Formula  Space group  Method  Elastic constant (C12) [GPa]
Ag$_3$ReI$_2$Cl$_6$  #12  ML-r²SCAN+rVV10  18
Nb$_4$Mo$_3$Si  #47  ML-r²SCAN  153
Sc8Al2Ga3Rh3  P3m1  ML-r²SCAN  76
VCr2  I4/mmm  ML-r²SCAN  34
CsSi2V3O9  P63/mmc  ML-r²SCAN+U  88
Rb2PdS2  Cmc21  ML-r²SCAN  25
HfNbPd2Cu2Al2  P-4m2  ML-r²SCAN  96
LaPt$_2$GaAl  #129  ML-r²SCAN  92